Surrogate-model predictions

Calculations on TiW(111) [bcc (111)] on SrWO₄(112) with ML-predicted r²SCAN+rVV10 (remark: this method failed a lab check: work of separation) yield a W_sep of 1.89 J/m².